amorphous ZrO<sub>2</sub>/largely disordered Hf<sub>3</sub>Tl interface, with 7 interfacial O atoms per nm² by ML-r2SCAN (remark: a learned potential made the glass) → unrelaxed work of separation 3.7 J m-2
largely disordered Nb3Pt on amorphous ZrO2 with 4.5 O/nm² between them by ML-r2SCAN (remark: a learned potential made the glass) → unrelaxed work of separation 3.7 J m-2
largely disordered Ti3La on amorphous ZrO2 by ML-r2SCAN (remark: a learned potential made the glass) → unrelaxed work of separation 4.6 J m-2
amorphous HfSiO<sub>4</sub>/crystalline Ta<sub>3</sub>NbN<sub>4</sub> interface by ML-r2SCAN (remark: a learned potential made the glass) → unrelaxed work of separation 0.7 J m-2
amorphous Al<sub>2</sub>O<sub>3</sub>/Zn interface, with 7 interfacial O atoms per nm² by ML-r2SCAN (remark: a learned potential made the glass) → unrelaxed work of separation 2.8 J m-2
CdTa on amorphous ZrO2 by ML-r2SCAN (remark: a learned potential made the glass) → unrelaxed work of separation 1.0 J m-2
amorphous HfSiO<sub>4</sub>/CaTi interface by ML-r2SCAN (remark: a learned potential made the glass) → unrelaxed work of separation 2.8 J m-2
amorphous HfO<sub>2</sub>/crystalline Ti<sub>3</sub>Cd interface by ML-r2SCAN (remark: a learned potential made the glass) → unrelaxed work of separation 3.6 J m-2
amorphous Al<sub>2</sub>O<sub>3</sub>/crystalline TiOsC<sub>2</sub> interface by ML-r2SCAN (remark: a learned potential made the glass) → unrelaxed work of separation 1.2 J m-2
amorphous ZrO<sub>2</sub>/W<sub>3</sub>Zr interface, with 2 interfacial O atoms per nm² by ML-r2SCAN (remark: a learned potential made the glass) → unrelaxed work of separation 3.8 J m-2
amorphous ZrO<sub>2</sub>/ScZr interface by ML-r2SCAN (remark: a learned potential made the glass) → unrelaxed work of separation 4.6 J m-2
amorphous HfO<sub>2</sub>/crystalline CrW interface by ML-r2SCAN (remark: a learned potential made the glass) → unrelaxed work of separation 3.0 J m-2
amorphous SiO<sub>2</sub>/AuSr interface by ML-r2SCAN (remark: a learned potential made the glass) → unrelaxed work of separation 1.8 J m-2
amorphous ZrO<sub>2</sub>/Ti<sub>3</sub>Mn interface by ML-r2SCAN (remark: a learned potential made the glass) → unrelaxed work of separation 4.3 J m-2
amorphous SiO<sub>2</sub>/HfIn interface by ML-r2SCAN (remark: a learned potential made the glass) → unrelaxed work of separation 0.5 J m-2
amorphous SiO<sub>2</sub>/BeHf interface by ML-r2SCAN (remark: a learned potential made the glass) → unrelaxed work of separation 3.1 J m-2
LaTc on amorphous HfO2 by ML-r2SCAN (remark: a learned potential made the glass) → unrelaxed work of separation 2.7 J m-2
amorphous SiO<sub>2</sub>/Mg<sub>3</sub>Ca interface by ML-r2SCAN (remark: a learned potential made the glass) → unrelaxed work of separation 1.9 J m-2
amorphous Al<sub>2</sub>O<sub>3</sub>/Ru<sub>3</sub>W interface, with 7 interfacial O atoms per nm² by ML-r2SCAN (remark: a learned potential made the glass) → unrelaxed work of separation 1.7 J m-2
amorphous ZrO<sub>2</sub>/crystalline W<sub>3</sub>ScN<sub>4</sub> interface by ML-r2SCAN (remark: a learned potential made the glass) → unrelaxed work of separation 2.5 J m-2
amorphous HfSiO<sub>4</sub>/largely disordered IrPb interface by ML-r2SCAN (remark: a learned potential made the glass) → unrelaxed work of separation 0.4 J m-2
amorphous ZrO<sub>2</sub>/largely disordered LaAl interface, with 2 interfacial O atoms per nm² by ML-r2SCAN (remark: a learned potential made the glass) → unrelaxed work of separation 3.8 J m-2
amorphous HfSiO<sub>4</sub>/MoPd interface by ML-r2SCAN (remark: a learned potential made the glass) → unrelaxed work of separation 0.9 J m-2
amorphous SiO<sub>2</sub>/crystalline Zn interface by ML-r2SCAN (remark: a learned potential made the glass) → unrelaxed work of separation 0.1 J m-2